# Predictions of a model fitted to DFT

* N8Rh3Y5 in Cm: ML-r²SCAN Drude plasma frequency calculated with r2SCAN 1.91 eV
* La2Sc in Cm: ML-r²SCAN plasma frequency ωp 2.43 eV
* CaTi2Zr3N6 in C2/m: ML-r²SCAN plasma frequency ωp 4.88 eV
* Sr4IrGa in C2/c: ML-r²SCAN plasma frequency ωp 1.94 eV
* In4Ni4Pd2Sr3Y2 in R-3m: ML-r²SCAN Drude plasma frequency calculated with r2SCAN 3.51 eV
* AlScYZn in I4/mmm: ML-r²SCAN plasma frequency ωp 3.22 eV
* Pd8TiZn2 in C2/m: ML-r²SCAN plasma frequency ωp 3.18 eV
* Ag5Ba12In in Immm: ML-r²SCAN plasma frequency ωp 1.44 eV